Machine-learning estimates, not calculations

When Ba3Nb2O8(0001) on Bi2Se3(0001) is calculated with ML-r²SCAN+rVV10, the work of separation W_sep is 0.3 J/m^2.

When RbN3(100) on RbSmO2(0001) is calculated with ML-r²SCAN+rVV10, the work of separation W_sep is 0.3 J/m^2.

When Nb3Se4(10-10) on Ca4Bi2O(001) is calculated with ML-r²SCAN+rVV10 (remark: this method failed a lab check: work of separation), the work of separation W_sep is 1 J/m^2.

When Fm-3m Cu(100) on P-3m1 Sm2O2S(01-11) is calculated with ML-r²SCAN+rVV10 (remark: this method failed a lab check: work of separation), the work of separation W_sep is 1.1 J/m^2.

When In(110) on Ti2GaC(10-10) is calculated with ML-r²SCAN+rVV10, the work of separation W_sep is 1.7 J/m^2.

When HfC(100) on Re(0001) is calculated with ML-r²SCAN+rVV10, the work of separation W_sep is 3.7 J/m^2.

When a Ta(110) coating on Al-terminated Ta2AlC(0001) is calculated with ML-r²SCAN+rVV10 (remark: this method has passed no lab check, and failed one on pairs that react), the work of separation W_sep is 4.4 J/m^2.

We ran ML-r²SCAN+rVV10 on InSb(111)A on Li2Te(111) and found that its work of separation W_sep is 0.5 J/m^2.

When CaAg(001) on MoSi2(001) is calculated with ML-r²SCAN+rVV10, the work of separation W_sep is 2.2 J/m^2.

When Sr2Ru3O10(10-1) on BaO2(001) is calculated with ML-r²SCAN+rVV10 (remark: this method failed a lab check: work of separation), the work of separation W_sep is 0.7 J/m^2.

When I41md NbP(103) on Pnma Ca2Si(001) is calculated with ML-r²SCAN+rVV10 (remark: this method failed a lab check: work of separation), the work of separation W_sep is 2 J/m^2.

When AlN(10-10) on TcP3(100) is calculated with ML-r²SCAN+rVV10, the work of separation W_sep is 2.3 J/m^2.

We ran ML-r²SCAN+rVV10 on an Ag(111) coating on ZnF2(110) (remark: this method failed a lab check: a work of adhesion's change between two substrates) and found that its work of separation W_sep is 0.6 J/m^2.

When MgPd(111) on Pt2Si(100) is calculated with ML-r²SCAN+rVV10, the work of separation W_sep is 3.1 J/m^2.

We ran ML-r²SCAN+rVV10 on LaS(100) on Ba2PCl(10-14) (remark: this method failed a lab check: work of separation) and found that its work of separation W_sep is 0.6 J/m^2.

We ran ML-r²SCAN+rVV10 on MoP(0001) on LaGaO3(110) (remark: this method failed a lab check: work of separation) and found that its work of separation W_sep is 1.9 J/m^2.